Task: estimate the ML-HSE06 + spin-orbit coupling result for the Mg₀.₅Cd₀.₅Te/Mg₀.₉₃₇₅Hg₀.₀₆₂₅Te heterojunction on ZnTe(001) (remark: this method failed a lab check).
Answer: valence band offset Ev(Cd₀.₅Mg₀.₅Te) − Ev(Hg₀.₀₆₂₅Mg₀.₉₃₇₅Te) 0.3 eV

Q: What does ML-r²SCAN give for TlBeVS₃ in No. 20?
A: The heat of formation is -1.0 eV atom⁻¹.